Rough figures, taken from calculations and perturbed at random.

The predicted free energy of segregation to grain boundaries for lanthanum in tantalum at 650 K, using approximate r²SCAN, is -1.18 eV.
Entry for the O-Hf pair (O<sub>i</sub>–Hf<sub>Y</sub>) in cubic Y<sub>2</sub>O<sub>3</sub>: approximate PBE0 transition level above valence band (+2/+1) = 1.09 eV.
With exchange and correlation described by approximate r2SCAN+rVV10 with HSE06 band edges, the hole barrier for hexagonal SrAg<sub>5</sub>(0001) deposited on cubic GaAs(110) (remark: this method failed a lab check: a barrier's change between two metals on one substrate) is 0.5 eV.
Entry for the Ga-Al pair (Ga<sub>Hf</sub>–Al<sub>Hf</sub>) in ordered Hf<sub>0.5</sub>Zr<sub>0.5</sub>O<sub>2</sub> (Pc, modeled as an ordered alloy) (remark: the host may rearrange around Al_Hf–Ga_Hf(0)): approximate r²SCAN transition level above valence band (0/-2) = 1.20 eV.
For the segregation energy (from the interior of Ge) for tellurium occupying the germanium site at the interface of GaAs grown on (110)-oriented germanium (2D concentration of 1.46×10¹⁴ atoms per cm²), the approximate r²SCAN value is -0.3 eV.
For Nb on Hf's site next to Y on Hf's site in monoclinic HfO2 (P21/c), approximate HSE gives the transition level above valence band (-1/-2) as about 4.54 eV.
When substitutional Ga on Si site 5 (6 Ti and 3 Si neighbors) in the film of the amorphous Ti<sub>0.50</sub>Si<sub>0.50</sub>/Si contact (sample 2) is treated with approximate r2SCAN (VASP, unrelaxed, k points: 4), the segregation energy from the bulk is -0.3 eV.
The approximate HSE functional places the energy relative to the main interface site (as an interstitial, in the interior of Ge) for interstitial bromine at the interface of germanium grown on (001)-oriented Si<sub>0.25</sub>Ge<sub>0.75</sub> (2D concentration of 1.59×10¹⁴ atoms per cm²) (remark: the alloy is an ordered stand-in) at 1.68 eV.
Estimated energy relative to the main interface site (in place of Si, in the first atomic layer of Si) for the Si<sub>0.5</sub>Ge<sub>0.5</sub>/Si(001) heterostructure with an interfacial Ge or Si atom replaced by B (2D concentration of 1.69×10¹⁴ atoms per cm²) (remark: the alloy is an ordered stand-in) (approximate r²SCAN): about 0.07 eV.
The approximate r²SCAN number for the migration barrier (along [0 0 1]) of interstitial Hf (Hf<sub>i</sub>) diffusion in corundum Al<sub>2</sub>O<sub>3</sub> (R-3c, +2 charge state) is about 3.3 eV.
Density functional theory with approximate PBE0 puts the transition level above valence band (0/-1) for the vacancy-Si pair (Vac<sub>La</sub>–Si<sub>Al</sub>) in rhombohedral perovskite LaAlO<sub>3</sub> (remark: the host may rearrange around Si_Al–v_La(0)) at 0.57 eV.
If you need the partition energy (inside AlN less inside GaN) for Bi incorporated on the N sublattice at the AlN-on-GaN(0001) interface (2D concentration of 2.85×10¹⁴ atoms per cm²), approximate r²SCAN gives about 2.2 eV.
Within the approximate r2SCAN (VASP, on a learned potential's structure, coarse mesh) approximation, the segregation energy per defect for a Σ11(113) GB in Cu with interstitial O (site 1) and substitutional C (open site) takes the value about -0.82 eV.
